Properties predicted by machine learning for known or invented materials (not calculations):

Crystal & Symmetry & Case & Functional & Remark & Result \\
\hline
F-43m ZnTe(110) on Cmcm Sr2Ta2O7(010) & - & - & ML-r2SCAN+rVV10 with HSE06 band edges & - & valence band offset (ZnTe relative to Sr2Ta2O7) 3.0 eV \\
amorphous SiO2/HfO2 with an oxide layer of 75% Ta and 25% Mo & - & - & ML-r2SCAN & a learned potential made the glass; this method failed a lab check; the HfO2 is largely crystalline & shift in threshold voltage -0.29 V \\
Sm2MgS4 & Fd-3m, cubic & - & ML-HSE06 & 4f levels left out & predicted energy band gap 2.5 eV \\
junction between GaSb0.5P0.5 and Ge, strained to ZnS (110) & - & - & ML-HSE06 with spin–orbit coupling & this method failed a lab check & valence band offset (GaP0.5Sb0.5 relative to Ge) -0.2 eV \\
monolayer antimonene on Bi(01-12) & - & - & ML-r2SCAN+rVV10 & - & Wad (unrelaxed) 0.3 J/m² \\
Cs3SbSe4 & Cmcm, orthorhombic & - & ML-HSEsol & - & total (electronic + ionic) dielectric constant 7 \\
ScPt3Al & Cmmm & (110) surface & ML-r2SCAN & - & work function 4.4 eV \\
a-As28Ge20Mg11S39Se2 & - & - & ML-r2SCAN+D3 & a learned potential made the glass & formation energy -0.3 eV atom⁻¹ \\
Sc4GeAs2Te4 & P2/m, monoclinic & - & ML-r2SCAN+rVV10 & - & bulk modulus B 54 GPa \\
orthorhombic inverse perovskite Ca3GeO & Pnma, orthorhombic & sodium replacing calcium, in the growth that favours it most & ML-r2SCAN with HSE06 band edges & further charges may be stable & formation energy with the Fermi level at midgap 0.0 eV \\
amorphous Si64V36 oxynitride with 34% N & - & - & an ML model of a learned potential & - & ρ_mass 3.1 g/cm^3 \\
Au4Pb3 & Cmcm, orthorhombic & (0 1 0) surface & ML-r2SCAN & - & work function 4.1 eV \\